All values below are estimates from a machine-learned model of what the named method would give, not calculations or measurements. Some random noise has been added.

The bulk-to-interface segregation energy that surrogate r2SCAN assigns to an extra Fe atom between lattice sites sitting between the TiB2 film and the Si(111) surface (remark: an idealized interface) is -2.8 eV.
We consider Pt3Si (cementite type) on SiGe(110) with the C interstitial at the interface (remark: an idealized interface), for which the surrogate r2SCAN interface segregation energy is -1.0 eV.
The segregation energy (negative when the best interface site is more stable than a site inside the semiconductor) that surrogate r2SCAN assigns to the Rh2Sn/Si(111) interface with the Be-on-Si substitution (remark: an idealized interface) is -2.0 eV.
For an interstitial vanadium atom at the plane of contact between Sr and SiGe(001) (remark: an idealized interface), surrogate r2SCAN gives the interface segregation energy (lowest-energy interface site minus semiconductor bulk site) as about -1.8 eV.
The entry for an interface between Mg and Si(110) containing the B-on-Si substitution (remark: an idealized interface) records the surrogate r2SCAN segregation energy per dopant atom as about -0.16 eV.
The surrogate r2SCAN value of the segregation energy (negative when the best interface site is more stable than a site inside the semiconductor) for Te at a site normally held by Si at the boundary between Si(001) and a film of a-AlO1.29N0.14 (remark: an idealized interface; a learned potential made the glass) is -1.2 eV.
With surrogate r2SCAN, the bulk-to-interface transfer energy (dopant energy at the best interface site minus that in the semiconductor) for the Mo_i defect in the interfacial region of TiGe2/Ge(111) (remark: an idealized interface) is -2.87 eV.
The surrogate r2SCAN solute segregation energy (energy with the dopant at its preferred interface site less that with it in the semiconductor) for the As-on-Ge substitution at the boundary between Ge(110) and a film of Lu3Si5 (remark: an idealized interface) is -1.68 eV.
If surrogate r2SCAN is used for the F_i defect at an interface site in the YCu2/Si(111) stack (remark: an idealized interface), the resulting segregation energy (best interface site versus semiconductor bulk, negative values favour pile-up) is about -1.73 eV.
We report the surrogate r2SCAN dopant segregation energy (positive if the dopant prefers the semiconductor interior to every interface site) for the Tl/SiGe(110) interface with interstitial Pd (remark: an idealized interface) as -1.33 eV.
Surrogate r2SCAN | Zr at an interstitial site sitting between the Zr5Ge3 (Mn5Si3 type) film and the Si(001) surface (remark: an idealized interface) | bulk-to-interface transfer energy (dopant energy at the best interface site minus that in the semiconductor) | -3.69 eV
With exchange and correlation described by surrogate r2SCAN, the interface segregation energy (referenced to the dopant inside the semiconductor, negative if the best interface site attracts it) for In occupying one Si site placed at the W (bcc)-on-Si(110) interface (remark: an idealized interface) is -0.9 eV.
Q: What is the surrogate r2SCAN interfacial segregation energy for a-Nb0.9Ti0.1O2.45 on SiGe(001) with the Cu_i defect at the interface (remark: an idealized interface; a learned potential made the glass)? A: 0.1 eV.
Surrogate r2SCAN predicts the energy of segregation (dopant at the optimal interface site minus dopant in the semiconductor) for the Au_i defect at an interface site in the Au/SiGe(001) stack (remark: an idealized interface) to be about -2.1 eV.
Modelling the Be-on-Si substitution at the boundary between SiGe(110) and a film of Li (bcc) (remark: an idealized interface) with surrogate r2SCAN, one finds that the bulk-to-interface transfer energy (dopant energy at the best interface site minus that in the semiconductor) is -0.47 eV.
We report the surrogate r2SCAN segregation energy (best interface site versus semiconductor bulk, negative values favour pile-up) for Sb occupying one Si site at the Si(001) face beneath a layer of ZrW2 (remark: an idealized interface) as -1.4 eV.
[surrogate r2SCAN] The segregation energy (final minus initial energy as the dopant leaves the semiconductor interior for the best interface site) for interstitial vanadium located at the Si(111)/Zr5Si3 (Mn5Si3 type) boundary (remark: an idealized interface) is -3.35 eV.
The surrogate r2SCAN result for the dopant segregation energy of S substituting for Si at the interface between Hf5Ge3 and Si(111) (remark: an idealized interface) is about -3.0 eV.
